Estimates for ideal, clean interfaces

* Mo₅Si₃ (101) deposited on Si₂N₂O (110): estimated r²SCAN+rVV10 (remark: this method failed a lab check: work of separation) interface separation energy 2.7 J m-2
* ThOS (001) deposited on PrOI (001): estimated r²SCAN+rVV10 interface separation energy 0.5 J m-2